Properties predicted by machine learning for known or invented materials (not first-principles results):

* crystalline Ni3Ag on ZrO2, with 2 O/nm² at the interface: ML-r2SCAN (remark: a learned potential made the glass) unrelaxed work of separation 1.87 J/m²
* largely disordered LuY on amorphous ZrO2: ML-r2SCAN (remark: a learned potential made the glass) unrelaxed work of separation 5.31 J/m²
* largely disordered MgNi on HfO2: ML-r2SCAN (remark: a learned potential made the glass) unrelaxed work of separation 3.07 J/m²
* crystalline Hf3RuC4 on Al2O3, with 2 O/nm² at the interface: ML-r2SCAN (remark: a learned potential made the glass) unrelaxed work of separation 3.20 J/m²
* Ti3Ca on amorphous ZrO2: ML-r2SCAN (remark: a learned potential made the glass) unrelaxed work of separation 3.72 J/m²
* TiOs on ZrO2: ML-r2SCAN (remark: a learned potential made the glass) unrelaxed work of separation 3.72 J/m²
* W3Ca on SiO2: ML-r2SCAN (remark: a learned potential made the glass) unrelaxed work of separation 2.26 J/m²
* CaCo on amorphous ZrO2: ML-r2SCAN (remark: a learned potential made the glass) unrelaxed work of separation 2.83 J/m²
* crystalline V3TaN4 on amorphous ZrO2 with 4.5 O/nm² between them: ML-r2SCAN (remark: a learned potential made the glass) unrelaxed work of separation 3.87 J/m²
* SnV on Al2O3: ML-r2SCAN (remark: a learned potential made the glass) unrelaxed work of separation 0.43 J/m²
* largely disordered MgRu on Al2O3: ML-r2SCAN (remark: a learned potential made the glass) unrelaxed work of separation 3.32 J/m²
* crystalline Ni3Zr on HfSiO4: ML-r2SCAN (remark: a learned potential made the glass) unrelaxed work of separation 2.30 J/m²
* crystalline Si on amorphous Al2O3: ML-r2SCAN (remark: a learned potential made the glass) unrelaxed work of separation 1.94 J/m²
* crystalline CoOs on HfO2: ML-r2SCAN (remark: a learned potential made the glass) unrelaxed work of separation 1.81 J/m²
* TaLu3 on SiO2: ML-r2SCAN (remark: a learned potential made the glass) unrelaxed work of separation 3.49 J/m²
* largely disordered La3Ni on amorphous HfSiO4 with 4.5 O/nm² between them: ML-r2SCAN (remark: a learned potential made the glass) unrelaxed work of separation 2.96 J/m²